These calculated values have been blurred a little, so none is exact

At the approximate HSE06 level, germanium in place of one silicon atom next to substitutional nitrogen on the silicon sublattice in silicon shows a fixed-charge binding energy (q = +1) of 0.11 eV.
At the approximate HSE06 level, the Ge_Al-La_Al pair in α-Al2O3 (remark: some electrons of Ge_Al–La_Al(-3) may be the host's own; some electrons of Ge_Al(-3) may be the host's own) shows a binding energy (Fermi level at the conduction band's bottom) of 0.41 eV.
According to approximate HSE06, Pt on interstitial sites with charge 0 in In0.5Ga0.5As, with In and Ga in alternate (001) planes (the real alloy is mostly random) has a migration enthalpy (in all three dimensions) of 0.74 eV.
According to approximate HSE06, interstitial Zn atoms in the 0 charge state in orthorhombic YF3 has a migration energy (along [0 1 0]) of 0.07 eV.
At the approximate HSE06 level, F_O–V_O pair in the +3 charge state in HfO2 (polar orthorhombic) (remark: The guest and the vacancy have formal charges of one sign, so they may repel, and be kept together only by the definition) shows a long-range migration barrier (along [0 0 1]) of 0.11 eV.
According to approximate r2SCAN, the +1 state of Cl in interstitial configuration in fluorite CaF2 has a migration energy (in all three dimensions) of 1.21 eV.
At the approximate HSE06 level, Sn in place of one In atom beside Mg on the In site in c-In2O3 shows a binding energy of the pair in charge state +1 of -0.09 eV.
According to approximate HSE06, a single N vacancy and S substituting for N side by side in w-AlN has a binding energy of the neutral pair of 1.51 eV.
According to approximate r2SCAN, Ti_Ni–V_Ni pair in fluorite-type NiSi2 (remark: In r2SCAN the search met a form with two or more host atoms on other elements' sites, 1.3 eV under the path's top; The r2SCAN search in 96 sites also met a path whose top is at only about 2.2 eV) has a migration barrier (at least along [1 0 1]) of 2.76 eV.
At the approximate HSE06 level, a vacant O site in monoclinic ZrO2 (remark: at or just beyond a band edge in HSE06) shows a (-1/-2) level measured from the valence band maximum of 5.57 eV.
At the approximate HSE06 level, Ti on Ga's site next to interstitial H in β-Ga2O3 shows a complex binding energy with E_F at mid-gap of -0.28 eV.
According to approximate r²SCAN, Rh-vacancy-assisted migration of Rh-site vanadium in Rh (elemental rhodium) [Fm-3m] (fcc) has a ΔE_m for 3D migration of 1.95 eV.
According to approximate HSE06, an extra H atom between lattice sites as a nearest neighbour of substitutional Al on the Ga site in α-GaN has a ε(+1/-1) above the valence band maximum of 2.5 eV.
At the approximate r2SCAN level, interstitially diffusing C in charge state -2 in rhombohedral LiTaO3 (remark: The lowest form's or the saddle's largest moves, in the smaller cell and then in HSE06, add up to over 0.8 Å, so HSE06's value is less sure) shows an activation energy for migration (in all three dimensions) of 0.99 eV.
At the approximate HSE06 level, the O monovacancy and F occupying one O site side by side in cubic Sc2O3 shows a ε(+3/+2) referenced to the valence band edge of 2.65 eV.
According to approximate HSE06, Sn_Ge with a neighbouring V_Ge, q = -4 in rutile GeO2 has a migration barrier (along [0 0 1]) of 3.02 eV.